## tin(100)/La-ended lanthanum oxyorthosilicate (010)
ML-r2SCAN+rVV10 with HSE06 band edges results
electron barrier: 2.42 eV